Estimates, from a fitted model

compound | ML-estimated volume per atom [Å³]
ErPt4Sn2 18.66
BK4S4O3 22.3
K6Ni2Ge5Br3F17 19.10
MoP2NI12 39.1
AgC2O5S5H4 14.38
Na4Sc2Si2Mo4O21 13.39
HgPSO3F7 14.42
AlO2H6SCl3 (Pbcm, no. 57) 15.20
H2B12S8I12O17 21.4
InAs2H6NO6 10.78
Eu3Sb2Pt2 26.6
CdRh2Se4 21.3
In7S 26.6
O5Sc2Zn2 11.91
CuAuC2 13.96
Na4TaH2N6O13 12.55
SrZn2Ga2 20.8
ScCr2GaPbO7 11.27
Fe6PPb3S6O31 12.65
CuH4C5BrNO 12.11
AgSmP4O12 13.30
CaMg2Si2S7 21.4
Sn5P4 22.7
K2LiSc0.98Cr0.02F6 13.70